Machine-learning estimates, not calculations

estimated r²SCAN+rVV10 gives Ta2C(0001) on Ta2O5(100) (remark: this method failed a lab check: work of separation) an ideal work of separation (W_sep) of 2.75 J/m^2.
estimated r²SCAN+rVV10 predicts that Im-3m K(110) on Fm-3m ZrB12(111) has an ideal work of separation (W_sep) of 1.73 J/m^2.
estimated r²SCAN+rVV10 predicts that ZrS(001) on NaF(100) (remark: this method failed a lab check: work of separation) has an ideal work of separation (W_sep) of 0.33 J/m^2.
estimated r²SCAN+rVV10 predicts that an Ag(111)/cubic perovskite-type SrMoO3(110) stack (remark: this method has passed no lab check, and failed one on pairs that react) has a separation work of 1.01 J/m^2.